{"compound": "Rb2Th(BO3)2", "space_group": "R-3m", "system": "(01-15) slab, from the bulk band edges", "method": "ML-HSE06", "IP [eV]": 5.87}
{"compound": "Sc6MoO12", "space_group": "R-3", "system": "(11-20) slab, from the bulk band edges", "method": "ML-HSE06", "IP [eV]": 5.85}
{"compound": "InSiS3", "space_group": "P1", "system": "(10-1) slab, from the bulk band edges", "method": "ML-r2SCAN+rVV10", "IP [eV]": 6.19}
{"compound": "LaSbS3", "space_group": "P2_1/m", "system": "(100) slab, from the bulk band edges", "method": "ML-HSE06", "IP [eV]": 5.37}
{"compound": "GdPoF", "space_group": "P2_1/m", "system": "(100) slab, from the bulk band edges", "method": "ML-HSE06", "IP [eV]": 4.47}
{"compound": "Sr3LaYO6", "space_group": "R-3c", "system": "(11-20) slab, from the bulk band edges", "method": "ML-r2SCAN+U", "IP [eV]": 3.86}
{"compound": "wurtz-stannite Ag2CdSiS4", "system": "(110) slab, from the bulk band edges", "method": "ML-HSE06", "IP [eV]": 6.05}
{"compound": "Ac2Hf2O7", "space_group": "Fd-3m", "system": "(110) slab, from the bulk band edges", "method": "ML-r²SCAN", "IP [eV]": 5.11}
{"compound": "Y2Be2GeO7", "space_group": "P-42_1m", "system": "(100) slab, from the bulk band edges", "method": "ML-HSE06", "IP [eV]": 7.17}
{"compound": "CaSiAsP", "space_group": "Cc", "system": "(10-1) slab, from the bulk band edges", "method": "ML-r²SCAN", "IP [eV]": 4.53}
{"compound": "ZrO3", "space_group": "P-1", "system": "(111) surface, from the bulk band edges", "method": "ML-HSE06", "IP [eV]": 7.53}
{"compound": "LaMnAsO5", "space_group": "P-1", "system": "(010) slab, from the bulk band edges", "method": "ML-HSE06", "IP [eV]": 6.63}
{"compound": "CdGaICl4", "space_group": "C2/m", "system": "(40-1) slab, from the bulk band edges", "method": "ML-r2SCAN+rVV10", "IP [eV]": 7.19}
{"compound": "Ni2TiO(PO4)2", "space_group": "I4cm", "system": "(310) slab, from the bulk band edges", "method": "ML-r2SCAN+U", "IP [eV]": 8.01}
{"compound": "IrV3O9", "space_group": "C2/c", "system": "(001) surface, from the bulk band edges", "method": "ML-r2SCAN+U", "IP [eV]": 6.35}
{"compound": "NaY(AlH4)4", "space_group": "C2221", "system": "(110) surface, from the bulk band edges", "method": "ML-HSE06", "IP [eV]": 7.20}
{"compound": "ZnP4O11", "space_group": "P-1", "system": "(12-2) slab, from the bulk band edges", "method": "ML-HSE06", "IP [eV]": 10.41}
{"compound": "KSrYCl6", "space_group": "P-31c", "system": "(10-10) slab, from the bulk band edges", "method": "ML-r2SCAN+rVV10", "IP [eV]": 7.65}
{"compound": "ordered Ga0.75Al0.25N", "space_group": "Cm", "system": "(010) slab, from the bulk band edges", "method": "ML-r²SCAN", "IP [eV]": 6.01}
{"compound": "Zn3NF3", "space_group": "Pm-3m", "system": "(210) surface, from the bulk band edges", "method": "ML-r²SCAN", "IP [eV]": 5.78}
{"compound": "MgBe2Se3", "space_group": "Cmc2_1", "system": "(110) slab, from the bulk band edges", "method": "ML-HSE06", "IP [eV]": 6.59}
{"compound": "Ca4AsPO", "space_group": "I4/mmm", "system": "(001) surface, from the bulk band edges", "method": "ML-r2SCAN+rVV10", "IP [eV]": 3.66}
{"compound": "NiFeF6", "space_group": "P-31c", "system": "(0001) surface, from the bulk band edges", "method": "ML-r²SCAN", "IP [eV]": 9.98}
{"compound": "Zn5Mn4O9", "space_group": "Cmc21", "system": "(010) surface, from the bulk band edges", "method": "ML-HSE06", "IP [eV]": 5.92}
{"compound": "ordered CdBeTe0.5S1.5", "space_group": "C2", "system": "(101) slab, from the bulk band edges", "method": "ML-HSE06", "IP [eV]": 6.31}
{"compound": "SrBeMo2O8", "space_group": "I-4m2", "system": "(100) slab, from the bulk band edges", "method": "ML-HSE06", "IP [eV]": 8.97}
{"compound": "KCuPaS3", "space_group": "Cmcm", "system": "(011) slab, from the bulk band edges", "method": "ML-HSE06", "IP [eV]": 5.16}
{"compound": "Sr4Nb2O9", "space_group": "P6_3/m", "system": "(21-30) slab, from the bulk band edges", "method": "ML-HSE06", "IP [eV]": 5.53}
{"compound": "PdRuF6", "space_group": "R-3", "system": "(10-14) slab, from the bulk band edges", "method": "ML-r²SCAN", "IP [eV]": 7.15}
{"compound": "Ba3As2Se6", "space_group": "C2/c", "system": "(001) slab, from the bulk band edges", "method": "ML-r2SCAN+rVV10", "IP [eV]": 4.78}
{"compound": "AgMgNiCl6", "space_group": "C2/c", "system": "(011) surface, from the bulk band edges", "method": "ML-HSE06", "IP [eV]": 8.11}
{"compound": "Zr2Ru3OsSi2", "space_group": "Pn-3m", "system": "(111) slab, from the bulk band edges", "method": "ML-HSE06", "IP [eV]": 3.66}